| Formula | Symmetry | Functional | Remark | Result |
|---|---|---|---|---|
| Na3BiMg2O6 | C2/m, monoclinic | ML-DFT-HSE06 | - | high-frequency relative permittivity 3.26 |
| RuAl (110) on LaPO4 (010) | - | ML-r2SCAN+rVV10 | this method failed a lab check | W_sep 0.69 J/m^2 |